Estimates, from a fitted model

# ML-estimated room-temperature resistivity [μΩ cm]; ML-estimated total thermal conductivity [W/(m K)]; ML-estimated formation energy [eV/atom]
AsGeNb: 313, 7.7, -0.56
CuP: 34.6, 18.0, -0.13
ZrNiGeSb: 59, 16.3, -0.70
LiCoP (space group P4/nmm): 77, 15.2, -0.69
SrDy: 53, 15.6, 0.01
Hf2In8Se: 76, 10.7, -0.32
Ta0.83Mo0.17: 21.1, 39.9, -0.08
BaCo2Ga9: 26.1, 30.0, -0.33
Ce3Ge11Pt23: 121, 7.2, -0.66
Sm(PdGe)2: 41.2, 20.6, -0.8
Ba3NaSb: 266, 0.54, -0.63
LaMn2B2: 139, 11.5, -0.39
Gd6FeS2: 210, 1.89, -1.0
EuSn2: 74, 11.2, -0.66
GdAl0.31Si1.69: 69, 12.7, -0.66
Pd1.9Au2.1: 5.1, 146, -0.09
Hg3N (space group P6322): 103, 7.1, 0.35
Pt2Ge: 11.6, 67, -0.39
Gd0.9Ce0.1Tl3: 33.5, 22.8, -0.36
Zr4Pt2O: 385, 2.28, -1.5
Er2In3Sn5: 34.8, 22.4, -0.41
CeCu2P2: 115, 2.56, -0.8
bismuth monosulfide: 166, 0.94, -0.30
CoCu2Pb7: 53, 14.4, 0.07
Ce11Fe4In9: 183, 1.17, -0.46
AlSbPt3: 85, 9.3, -0.71
CoAgSb2: 36.8, 21.7, -0.11
ErNiAl4Si2: 34.5, 25.2, -0.52
HoNiGe: 62, 14.2, -0.8
GdSn0.88Ge1.12: 59, 13.9, -0.69
CeV6Sn6: 155, 3.07, -0.29
Os3V: 21.0, 41.0, -0.11